Machine-learning estimates, not calculations

Crystal	Functional	Remark	Ideal work of separation (W$_{sep}$) [J/m²]
Fddd TiGe2(010) on Fm-3m BaF2(110)	surrogate r2SCAN+rVV10	this method failed a lab check: work of separation	0.58